Machine-learning estimates, not calculations

LaCu2(0001) [P6/mmm]/ZnS(10-10) [P63mc] [4H polytype] interface
functional: ML-estimated r2SCAN+rVV10
remark: this method failed a lab check: work of separation
work of separation: 1.44 J/m²